Formula  Symmetry  System  Functional  Migration barrier [eV]
SnIn3  P-4m2  In migration by the vacancy mechanism, path: the easiest  ML-r2SCAN on a learned potential's paths  0.24
BiPO4  I41/amd  Bi migration by the interstitial mechanism, charge: 3, path: the easiest  ML-HSE06 on a learned potential's paths  0.92
C22H12N6NiS4  P-1  Vac_H migration, ion charge: 1, path: the easiest  ML-HSE06 on a learned potential's paths  0.77
Li2SnS3 (lithium tin sulfide)  Cc  Vac_Li migration, ion charge: 1, path: the easiest  ML-HSE06 on a learned potential's paths  0.51
ordered Hg0.2Cd0.8Te  I-4  Vac_Hg migration, ion charge: 1, path: the easiest  ML-r2SCAN on a learned potential's paths  1.24
SrCoO3 (strontium cobalt oxide)  C2/m  Vac_O migration, ion charge: -2, path: the easiest  ML-HSE06 on a learned potential's paths  0.87
TmBN2  R-3m  Vac_N migration, ion charge: -3, path: the easiest  ML-r2SCAN on a learned potential's paths  1.96
Ni2TiO4 (nickel titanium oxide)  P4322  Vac_Ni migration, ion charge: 2, path: the easiest  ML-r2SCAN on a learned potential's paths  0.74